| Crystal | Space group | Functional | Rigidity modulus [GPa] |
|---|---|---|---|
| CoBe₄Si | F4̄3m, no. 216 | ML-DFT-r2SCAN | 144 |
| Bi2FeO5 | P-1 | ML-r2SCAN+rVV10 | 40 |
| MgSrGa2 | P21/c | ML-DFT-r2SCAN | 25 |
| Sr₃ZnGe₂O₈ | P3̄m1, no. 164 | ML-DFT-r2SCAN | 46 |
| ReRu₃Sc₄ | Im3̄m, no. 229 | ML-DFT-r2SCAN | 62 |
| ZrTi4N5 | Pmm2 | ML-DFT-r2SCAN | 182 |
| Sc₂Ti₁₀Ag₃Sb₆Rh₁₄ | P2₁/m, no. 11 | ML-DFT-r2SCAN | 55 |
| Ga7B3 | P-1 | ML-DFT-r2SCAN | 31 |
| CuPd₄Se₈ | F4̄3m, no. 216 | ML-DFT-r2SCAN | 19 |
| Lu₅YN₄ | R3̄m, no. 166 | ML-DFT-PBEsol | 60 |
| KBaPO₄ | Pnma, no. 62 | ML-r2SCAN+rVV10 | 33 |
| PdAu9Ta12N10 | Pmm2 | ML-DFT-r2SCAN | 78 |